Mg2Ni3CoSn4 in P-4m2 | ML-r²SCAN | rms Fermi velocity: 4.46 ×10⁵ m/s